* intermetallic HfV₂Co (#51): ML-r2SCAN transverse wave speed c_T 2.63 km s⁻¹
* tantalum tungsten telluride Ta₂WTe₆ (#12): ML-r2SCAN+rVV10 transverse wave speed c_T 1.60 km s⁻¹
* La₄PtTeSe₂ (#10): ML-r2SCAN+rVV10 transverse wave speed c_T 2.02 km s⁻¹
* CrGaSi₂Au₂F₁₂ (#14): ML-r2SCAN+U transverse wave speed c_T 1.60 km s⁻¹
* scandium phosphide ScP₂ (#14): ML-r2SCAN transverse wave speed c_T 4.48 km s⁻¹
* BaLaMg2Rh (P4/mmm): ML-r2SCAN transverse wave speed c_T 2.14 km s⁻¹
* intermetallic HfZrCu (#123): ML-r2SCAN transverse wave speed c_T 2.37 km s⁻¹
* RaMgO2 (P3121): ML-r2SCAN transverse wave speed c_T 2.54 km s⁻¹
* Te4Al3 (P6/mmm): ML-r2SCAN transverse wave speed c_T 1.91 km s⁻¹
* MgBi2Cr3O8 (Cm): ML-r2SCAN+U transverse wave speed c_T 2.77 km s⁻¹
* K₂SiS₄ (#12): ML-r2SCAN+rVV10 transverse wave speed c_T 2.20 km s⁻¹
* intermetallic Fe₄Ru₅Al (#166): ML-r2SCAN transverse wave speed c_T 3.46 km s⁻¹
* intermetallic Nb₄CoNi (#12): ML-r2SCAN transverse wave speed c_T 2.68 km s⁻¹
* Sr6Co2AsN (P21/c): ML-r2SCAN+rVV10 transverse wave speed c_T 2.10 km s⁻¹
* intermetallic Al₃IrCu₂ (#164): ML-r2SCAN transverse wave speed c_T 2.83 km s⁻¹
* BaSr2ZnGe2Au6 (P3m1): ML-r2SCAN transverse wave speed c_T 1.40 km s⁻¹
* intermetallic Zr₁₅Al₅Au₂₈ (#25): ML-r2SCAN transverse wave speed c_T 1.95 km s⁻¹
* titanium zirconium aluminum antimonide Ti₃Zr₃AlSb₂ (#189): ML-r2SCAN transverse wave speed c_T 3.16 km s⁻¹
* SiOCl (Pmmn): ML-r2SCAN+U+rVV10 transverse wave speed c_T 2.81 km s⁻¹
* NbFePt2 (I4/mmm): ML-r2SCAN transverse wave speed c_T 2.71 km s⁻¹
* intermetallic La₂NiPd (#11): ML-r2SCAN transverse wave speed c_T 1.37 km s⁻¹
* SrMn2O4(O2)2 (Fddd): ML-r2SCAN transverse wave speed c_T 2.57 km s⁻¹
* intermetallic La₄In₂Al (#166): ML-r2SCAN transverse wave speed c_T 1.77 km s⁻¹
* AgS₂NO₈ (#29): ML-r2SCAN transverse wave speed c_T 1.58 km s⁻¹